Provenance: each value below was estimated by a machine-learned model emulating the named method, and none was calculated or measured. Some random noise has been added.

In this work, the relaxed separation work for an interface holding a sheet density of 7.8e14 B atoms per cm² between Ag(111) and TaN-ended ε-Fe2N-type Ta2N(11-21) (remark: this method has passed no lab check, and failed one on pairs that react) at the surrogate r2SCAN+rVV10 level is 2.1 J/m².
For an interface holding 11.2 atoms/nm² of Al between In(101) and ζ-Fe2N-type Mo2C(111) (remark: this method has passed no lab check, and failed one on pairs that react), the relaxed interfacial work of separation expected from surrogate r2SCAN+rVV10 is 1.67 J/m2.
Turning to the interface between TiN(001) and rutile-type OsO2(110) containing an amount of N equivalent to 1/2 ML (remark: not checked against measurements), the surrogate r2SCAN relaxed work of separation (cost per unit area of detaching the film, with the impurity on the more favourable face) amounts to 0.1 J/m².
Here the impurity-modified work of separation for an interface holding 13.5 O atoms per square nanometre between NiAl(110) and Ta-ended CuAl2-type Ta2B(001) (remark: not checked against measurements) is given by surrogate r2SCAN as about 0.7 J/m2.
The work of separation (relaxed separated slabs minus the joined interface, per unit area, with the impurity on its preferred side) obtained with surrogate r2SCAN+rVV10 for Fe(110) on Pd-ended PdCoO2(0001) (delafossite structure) with 13.1 atoms/nm² of C where the two meet (remark: this method has passed no lab check, and failed one on pairs that react) is 4.5 J/m².
For Bi(0001)/Ta2Si(101) (CuAl2 structure) with 3.3 atoms/nm² of Al between film and substrate (remark: this method has passed no lab check, and failed one on pairs that react), the work of separation (relaxed separated slabs minus the joined interface, per unit area, with the impurity on its preferred side) expected from surrogate r2SCAN+rVV10 is 1.0 J/m2.
Surrogate r2SCAN+rVV10 predicts the separation energy per unit area (after relaxation, impurity kept on the side that minimizes the energy) for Sb(0001) in contact with La2SiO5(100) (X1 oxyorthosilicate structure) across an interface containing Cl at 1.33 monolayer coverage (remark: this method failed a lab check: a work of adhesion's change between two substrates) to be 0.6 J/m2.
